Crystal & Space group & Method & Predicted onset above band gap [eV] \\
\hline
Ag2TeF6 & I4/m & ML-r2SCAN shifted to the HSE06 gap & 0.177 \\
ZrZn2Sn3O10 & #20 & ML-r2SCAN shifted to the HSE06 gap & 0.525 \\
Sn4TeO3 & #6 & ML-r2SCAN+rVV10 shifted to the HSE06 gap & 0.629 \\
TlCr3Se5 & #12 & ML-r2SCAN shifted to the HSE06 gap & 0.471 \\
BaCuScSe3 & P21/m & ML-r2SCAN+rVV10 shifted to the HSE06 gap & 0.746 \\
Cs2LiLa3Y4F24 & C2/c & ML-r2SCAN shifted to the HSE06 gap & 0.095 \\
Rb2HgGeO4 & I-4 & ML-r2SCAN+U shifted to the HSE06 gap & 0.302 \\
CuMg2AlSe4 & #121 & ML-r2SCAN shifted to the HSE06 gap & 0.108 \\
BiCo2GaS6 & #2 & ML-r2SCAN shifted to the HSE06 gap + SOC & 0.235 \\
Rb2SrPbCl6 & Fm-3m & ML-r2SCAN+rVV10 shifted to the HSE06 gap & 0.097 \\
C19H13NO & #2 & ML-r2SCAN+rVV10 shifted to the HSE06 gap & 0.047 \\
La2U2O7 & #227 & ML-r2SCAN+U shifted to the HSE06 gap & 0.149 \\
V2Ir2AlP & #122 & ML-r2SCAN shifted to the HSE06 gap & 0.328 \\
Cs2Rb3KCl6 & #12 & ML-r2SCAN+rVV10 shifted to the HSE06 gap & 0.038 \\
TlMnICl2 & P21/m & ML-r2SCAN+U+rVV10 shifted to the HSE06 gap & 0.154 \\
C19H30Br2N5Rh & #1 & ML-r2SCAN+rVV10 shifted to the HSE06 gap & 0.058 \\